Output of a DFT surrogate for materials that may not exist

With ML-r²SCAN, we obtain for orthorhombic Au2 Ni2 Pd11 (space group Fmmm) an ε2 at 3 eV excluding the intraband (Drude) term of 9.9.